Estimates, from a fitted model

For each compound: ML-estimated c lattice parameter [Å]; ML-estimated average atomic volume [Å³]; ML-estimated polycrystalline bulk modulus [GPa]; ML-estimated melting point [kelvins]; ML-estimated highest Γ-point phonon frequency [cm⁻¹]
La2Mg3Cu9P7 [P-6] 4.09, 15.88, 96, 1400, 355
Mg3Mn6Si6S5 [P-4] 6.6, 15.75, 89, 1400, 468
ZnNa₂Se₂O [R3̄m, rhombohedral] 17.2, 20.8, 33.9, 990, 532
Co₃Sn₀.₈In₁.₂O₂ [R3̄m, rhombohedral] 14.5, 12.96, 148, 1400, 523
Cd₃Tl₁₀Cl₁₆ [I4/m, tetragonal] 8.9, 29.0, 19.5, 640, 191
Cu₂BeSnTe₄ [I4̄, tetragonal] 11.6, 26.4, 52, 1100, 461
HgLi₄P₂ [R3̄m, rhombohedral] 25.8, 17.62, 38.5, 1100, 444
Mn₂Sr₂Sb₂S [P6₃/mmc, hexagonal] 15.4, 27.6, 43.8, 1500, 297
NiSe₂O₆F₂ [P3̄, trigonal] 10.0, 13.60, 30.3, 660, 989
TiFe6Ge4 [R-3m] 9.6, 12.96, 171, 1400, 341
RbV₃Te₂O₁₂ [P6₃, hexagonal] 10.1, 14.40, 49.5, 980, 980
LaLi₃O₃ [P3̄c1, trigonal] 10.2, 11.09, 92, 1600, 632
NiN₃ [I4₁/a, tetragonal] 7.3, 10.59, 73, 800, 1777
OsCuF₆ [P4̄c2, tetragonal] 9.5, 13.17, 27.0, 680, 607
Sm₂Fe₁₄.₄Co₂.₆ [R3̄m, rhombohedral] 12.2, 13.79, 118, 1500, 323
TlPd₅P [P4/mmm, tetragonal] 6.5, 15.58, 147, 1300, 318
Cs4Pb0.25Sn0.75I6 [R-3c] 19.3, 49.8, 9.3, 790, 119
YNi₈.₆Ga₃.₄ [I4/mmm, tetragonal] 8.0, 12.84, 161, 1400, 306
GaZn₃ScBaO₇ [P6₃mc, hexagonal] 17.0, 12.98, 129, 2000, 706